crystal	space group	case	functional	remark	result
Ti₄CP₃	P-3m1	-	ML-r²SCAN	-	predicted band gap 0.00 eV
sodium yttrium vanadium oxide Na₃YV₂O₈	P2₁/m	-	ML-r²SCAN	-	predicted band gap 4.03 eV
amorphous Zn82La18 oxynitride with 55% N	-	-	ML-r²SCAN+rVV10	a learned potential made the glass	Young's modulus 87 GPa
platinum cerium sulfide PtCe₁₁S₂₄	P-31m	temperature: 300	ML-r²SCAN+rVV10	-	mean lattice thermal conductivity with one isotope of each element at 300 K by the Boltzmann equation in r2SCAN 3.3 W/(m K)
amorphous B51Zn29Si20 oxide	-	-	ML-r²SCAN+rVV10	a learned potential made the glass	formation energy -2.39 eV/atom
CuPd(110) on Al-ended Ti3AlC2(0001) (312 MAX structure)	-	-	ML-r²SCAN+rVV10	this method failed a lab check	work of separation 3.88 J/m²
Li4TaN4	I4/m	(001) surface	ML-RPBE	-	adsorption energy of H by RPBE -0.96 eV
CaHF	P4/nmm	-	ML-r²SCAN+rVV10	without LO-TO splitting	highest zone-center phonon frequency 1011 cm-1